## ScAl3N4(010) [wurtzite (11-20)] deposited on Si(110), fit 2
ML-r2SCAN+rVV10 with HSE06 band edges results
valence-band edge of the film above that of the substrate: -2.7 eV

## NaTi2As3O12 (space group R-3c), neutral missing oxygen atom, O-rich limit
ML-r2SCAN results
formation enthalpy: 2.3 eV

## RuSb2(101) grown on MgSe2(100)
ML-r2SCAN+rVV10 results
remark: this method failed a lab check
work of separation per unit area: 1.0 J m⁻²

## YCo2As2 (yttrium cobalt arsenide) (space group I4/mmm)
ML-revTPSS results
formation energy per atom: -0.8 eV/atom

## RhSCl (space group I4mm)
ML-r2SCAN+rVV10 results
conduction-band effective mass: 0.6 m₀

## boron diselenide(100) surface (space group P21/c), from the bulk band edges
ML-HSE06 results
IP: 5.9 eV

## crystalline HfNbN2/a-HfO2 stack, with 4.5 O/nm² at the interface
ML-r2SCAN results
remark: a learned potential made the glass
unrelaxed work of adhesion: 5.1 J m⁻²

## Sr-Zn-In compound Sr3ZnIn (space group P21/m), (100)-oriented surface
ML-r2SCAN results
fluorine adsorption energy calculated with the r²SCAN functional: -3.2 eV

## Y2C(10-14) grown on cubic ZnS(110), fit 2
ML-r2SCAN+rVV10 results
remark: this method failed a lab check
work of separation per unit area: 1.6 J m⁻²

## Ag3Sn4Ge3I2F21 (space group P-1)
ML-HSE06 results
estimated band gap: 3.4 eV

## Sr6Si6Se12S7 (space group Ama2), missing selenium atom, at the defect's most favorable μ limit
ML-r2SCAN+rVV10 with HSE06 band edges results
remark: further charges may be stable
ΔHf (EF = E_VBM + Eg/2): 1.1 eV

## Cu(Ti) alloy at 750 K
ML-r2SCAN results
segregation free energy at grain boundaries (ΔF_seg): -0.4 eV

## InLiTeS (space group Cc), chromium incorporated on the indium sublattice
an ML model of the study of a defect (r2SCAN+rVV10, against HSE06's band edges) results
remark: further charges may be stable
defect formation energy at mid-gap under the most favorable growth conditions: 1.5 eV

## CsCuO(110) deposited on KDyS2(10-11)
ML-r2SCAN+rVV10 with HSE06 band edges results
remark: 4f levels left out
valence-band edge of the film above that of the substrate: 1.9 eV

## USnBiTe6 (space group R3m), (01-18) surface
an ML model of the study of adsorption in HSE06 (starting from r2SCAN's structures) results
hydrogen adsorption energy calculated with the HSE06 hybrid functional: 0.1 eV

## GaN–a-Be0.7Hf0.3O1.3 interface
ML-r2SCAN with hybrid band edges results
remark: a learned potential made the glass; this method failed a lab check
conduction-band edge of the insulator above that of the semiconductor: 2.5 eV

## AlAs0.1875Sb0.8125/In0.25Al0.75Sb heterojunction on a (001) InAs substrate
ML-HSE06 + spin-orbit coupling results
remark: this method failed a lab check
conduction-band edge of the second layer above that of the first layer: 0.1 eV

## amorphous In57Ga39Zr4 oxide
ML-r2SCAN+rVV10 results
remark: a learned potential made the glass
formation energy E_f: -1.9 eV/atom

## Pt(111) grown on RuO2(101)
ML-r2SCAN+rVV10 results
remark: this method failed a lab check
work of separation per unit area: 2.3 J m⁻²

## InGaP2–a-Zr0.7Hf0.3O1.71N0.19 interface
ML-r2SCAN with hybrid band edges results
remark: a learned potential made the glass; this method failed a lab check
conduction-band edge of the insulator above that of the semiconductor: 1.3 eV

## pyrochlore dysprosium dititanate, native oxygen interstitial, at the defect's most favorable μ limit
ML-r2SCAN with HSE06 band edges results
remark: further charges may be stable
ΔHf (EF = E_VBM + Eg/2): 1.5 eV

## Ti5NbC4 (titanium niobium carbide) (space group C2/m), (100)-oriented surface
ML-r2SCAN results
surface energy: 1.8 J m⁻²

## MgAlInAg2Te4Se (space group P1)
ML-r2SCAN+rVV10 results
G-modulus: 14 GPa

## single-layer PdS2 on a Tl(0001) electrode
ML-r2SCAN+rVV10 with HSE06 band edges results
remark: this method failed a lab check
n-type barrier height: 0.4 eV